AlCo<sub>2</sub>F<sub>12</sub>KRbRh [No. 1] / ML-r²SCAN+U and HSE06 / highest polar longitudinal optical phonon frequency: 693 cm⁻¹
ZrNiZn<sub>4</sub> intermetallic [No. 47] / ML-r2SCAN / magnon band width: 234 meV